Estimates, from a fitted model

For each compound: ML-estimated fundamental gap [electron volts]; ML-estimated modulus of compression [gigapascals]; ML-estimated θ_D [kelvin]
AgAl0.99Ga0.01Te2: 2.2, 44.5, 186
Rb1.3Cs0.7ZrCl4Br2: 3.8, 12.8, 150
CsGdNiSe3 (space group Cmcm): 1.3, 28.0, 172
Pb0.396Ba0.004Ca0.3Sr0.3MoO4: 3.5, 73, 314
Cs2Ge2S7.2Cl1.8: 2.7, 13.9, 171
Rb2AgBiCl6 (rubidium silver bismuth chloride): 2.7, 26.8, 164
ZnAlGaTeSe3: 2.6, 44.1, 253
SnCdSe4Co: 1.2, 42.0, 201
InSnGaSe: 0.50, 52, 222
TiNO: 1.7, 195, 665
InAs0.24P0.76: 1.2, 65, 286
Y2Co3O7: 1.5, 181, 532
CaMn0.6Ru0.4O3: 0.72, 170, 536
Zn0.62Be0.38Se: 3.6, 74, 315
Cs2Ba3V4O14: 3.1, 34.7, 250
CsTaSe2O7: 4.5, 29.6, 249